Approximate values: calculated results with some random noise added.

Note on S-vacancy-assisted migration of S-site Se in bulk 2H-WS2 (#194, q = 0) (remark: At the highest saddle the closed shell isn't the lowest electronic state; If the spin changes on the way, to 2 unpaired electrons, the barrier in r2SCAN could be as low as 3.18 eV; If the spin changes on the way, to 2 unpaired electrons, the barrier in HSE06 could be as low as 3.23 eV): activation barrier for 3D migration (upper bound) with approximate DFT (r2SCAN) is 5.1 eV.
Approximate DFT (r2SCAN) predicts the activation barrier for 3D migration (upper bound) for W migration by the interstitial mechanism in Al2O3 (C2/m, θ-phase, charge +2, unpaired electrons: 2) to be 2.02 eV.
In the case of Ta_i diffusion in monoclinic HfO2 (#14, q = +5), the activation barrier for 3D migration (upper bound) from approximate DFT (r2SCAN) is 2.55 eV.
For Ni_i diffusion in rhombohedral LiTaO3 (#161, q = 0), the approximate DFT (r2SCAN) activation barrier for 3D migration (upper bound) is about 1.37 eV.
The table lists the approximate DFT (r2SCAN) activation barrier for 3D migration (upper bound) for C_i diffusion in C54 TiSi2 (#70) as 1.21 eV.
The short answer is that the approximate DFT (r2SCAN) activation barrier for 3D migration (upper bound) for Br migration by the interstitial mechanism in SnO (P4/nmm, tetragonal, charge -1) (remark: The lowest form's or the saddle's largest moves, in the smaller cell and then in HSE06, add up to over 0.8 Å, so HSE06's value is less sure) is 0.92 eV.
Question: For Ru_i diffusion in rutile GeO2 (#136, q = +2), what is the activation barrier for 3D migration (upper bound) in approximate DFT (r2SCAN)? Answer: 2.96 eV.
Checked the approximate DFT (r2SCAN) activation barrier for 3D migration (upper bound) for W_i diffusion in ordered ferroelectric HfZrO4 (#7, q = +6) (remark: r2SCAN's barrier changed by -1.08 eV from the smaller supercell to the larger, so it may not be converged in the cell's size; In r2SCAN a form with the displaced host atom further from the guest, or the host further rearranged, lies up to 0.8 eV below the lowest compact form; The r2SCAN search in 96 sites also met a path whose top is at only about 2.0 eV) and got about 4.10 eV.
For Li_i diffusion in wurtzite GaN (#186, q = +1), we find the approximate DFT (r2SCAN) activation barrier for 3D migration (upper bound) to be about 2.16 eV.
Approximate DFT (r2SCAN) | Fe migration by the vacancy mechanism in GaN (P63mc, wurtzite, on Ga's site, paired with a vacancy of Ga, charge -3, unpaired electrons: 5) | activation barrier for 3D migration (upper bound) | 1.64 eV
Q: What is the approximate DFT (r2SCAN) activation barrier for 3D migration (upper bound) for H_i diffusion in rhombohedral YOF (#166, q = +1)? A: about 1.59 eV.
As for Zr-vacancy-assisted migration of Zr-site Ti in monoclinic ZrO2 (#14, q = -4), the diffusion barrier in the (1 0 0) plane (upper limit) with approximate DFT (r2SCAN) comes out at 2.59 eV.
Next is Si migration by the interstitial mechanism in InGaZnO4 (P2/m, ordered crystalline, charge +4) (remark: In r2SCAN a form with the displaced host atom further from the guest, or the host further rearranged, lies up to 0.4 eV below the lowest compact form), where approximate DFT (r2SCAN) puts the activation barrier for 3D migration (upper bound) at about 3.19 eV.
Within the approximate DFT (r2SCAN) approximation, the activation barrier for 3D migration (upper bound) for Si_i diffusion in orthorhombic YF3 (#62, q = +4) (remark: 1 of the search's elastic bands or relaxations gave no result, which could hide a lower path) takes the value 2.69 eV.
The table lists the approximate DFT (r2SCAN) diffusion barrier in the (0 0 1) plane (upper limit) for Mo_i diffusion in rutile GeO2 (#136, q = +5, unpaired electrons: 1) (remark: r2SCAN's barrier changed by +0.49 eV from the smaller supercell to the larger, so it may not be converged in the cell's size) as about 2.5 eV.
[approximate DFT (r2SCAN)] The activation barrier for 3D migration (upper bound) for La_i diffusion in θ-Al2O3 (#12, q = +3) is about 3.8 eV.
The predicted activation barrier for 3D migration (upper bound) for Br_i diffusion in wurtzite ZnO (#186, q = +1) (remark: In r2SCAN a form with the displaced host atom further from the guest, or the host further rearranged, lies up to 0.2 eV below the lowest compact form), using approximate DFT (r2SCAN), is about 0.63 eV.
According to approximate DFT (r2SCAN), the activation barrier for 3D migration (upper bound) for Pd migration by the interstitial mechanism in ZrSiO4 (I41/amd, zircon-type, charge +2) equals about 2.34 eV.
